Estimated by a model fitted to DFT

When PtGe(011) [Pnma] on top of PbZrO3(011) [Pbam] is calculated with surrogate r2SCAN+rVV10 (remark: this method failed a lab check: work of separation), the work of interfacial separation is 1.26 J m-2.
When PdCu3(100) [Pm-3m] on top of Gd3GaO6(110) [Cmc2_1] is calculated with surrogate r2SCAN+rVV10 (remark: this method failed a lab check: work of separation), the work of interfacial separation is 1.13 J m-2.
We ran surrogate r2SCAN+rVV10 on YPd3(111) [Pm-3m] on top of TaNi3(100) [Pmmn] and found that its work of interfacial separation is 3.81 J m-2.
When Ta(100) [Im-3m] on top of KTaO3(110) [Pm-3m] is calculated with surrogate r2SCAN+rVV10 (remark: this method failed a lab check: work of separation), the work of interfacial separation is 2.14 J m-2.
We ran surrogate r2SCAN+rVV10 on R32 Ni3S2(10-11) on C2/m AlWO4(20-1) (remark: this method failed a lab check: work of separation) and found that its work of interfacial separation is 0.61 J m-2.
We ran surrogate r2SCAN+rVV10 on Pnma NiSi(111) on Immm CsS(101) (remark: this method failed a lab check: work of separation) and found that its work of interfacial separation is 1.36 J m-2.
We ran surrogate r2SCAN+rVV10 on Fe(111) [Im-3m] on top of SnF3(111) [Fm-3m] (remark: this method failed a lab check: work of separation) and found that its work of interfacial separation is 1.19 J m-2.
We ran surrogate r2SCAN+rVV10 on Li(111) [Im-3m] on top of LiZnN(110) [F-43m] (remark: this method failed a lab check: work of separation) and found that its work of interfacial separation is 1.34 J m-2.
When Au(100) [Fm-3m] on top of In(101) [I4/mmm] is calculated with surrogate r2SCAN+rVV10, the work of interfacial separation is 2.04 J m-2.
When W5Si3(101) [I4/mcm] on top of PtF4(010) [Fdd2] is calculated with surrogate r2SCAN+rVV10 (remark: this method failed a lab check: work of separation), the work of interfacial separation is 4.52 J m-2.
We ran surrogate r2SCAN+rVV10 on GaSe(0001) [P-6m2] on top of YF3(101) [Pnma] and found that its work of interfacial separation is 0.26 J m-2.
When a Sr(001) coating on Mo2C(111) is calculated with surrogate r2SCAN+rVV10 (remark: this method has passed no lab check, and failed one on pairs that react), the work of separation (WoS) is 1.92 J m-2.
When Im-3m Li(111) on R-3c Fe2O3(0001) is calculated with surrogate r2SCAN+rVV10 (remark: this method failed a lab check: work of separation), the work of interfacial separation is 3.31 J m-2.
When Al3Sc(111) on HfO2(110) (polar orthorhombic hafnia structure) is calculated with surrogate r2SCAN+rVV10 (remark: this method failed a lab check: a work of adhesion's change between two substrates), the work of separation (WoS) is 1.5 J m-2.
When Ti5Si3(10-11) [P6_3/mcm] on top of LaCd(100) [Pm-3m] is calculated with surrogate r2SCAN+rVV10, the work of interfacial separation is 2.59 J m-2.
We ran surrogate r2SCAN+rVV10 on Sr(10-10) [P6_3/mmc] on top of Fe2B(101) [I4/mcm] and found that its work of interfacial separation is 2.05 J m-2.